Calculated results with some random noise added

{"formula": "SnO", "sg": "P4/nmm", "case": "migration of interstitial aluminum, tetragonal, charge +3", "xc": "approximate r2SCAN", "remark": "The lowest form's or the saddle's largest moves, in the smaller cell and then in HSE06, add up to over 0.8 Å, so HSE06's value is less sure", "migration barrier (within the (0 0 1) plane) [eV]": 1.95}
{"formula": "wurtzite GaN", "sg": "P63mc", "case": "single P atom replacing N in the first coordination shell of the N vacancy", "xc": "approximate HSE06", "E(+1/0) − E_VBM [eV]": 1.92}